{"formula": "Hf-Al-Zn compound Hf3Al2Zn3", "sg": "No. 189", "xc": "ML-r2SCAN meta-GGA", "compression modulus [GPa]": 115}
{"formula": "chromium vanadium selenide CrVSe4", "sg": "No. 10", "xc": "ML-r²SCAN+rVV10", "compression modulus [GPa]": 40}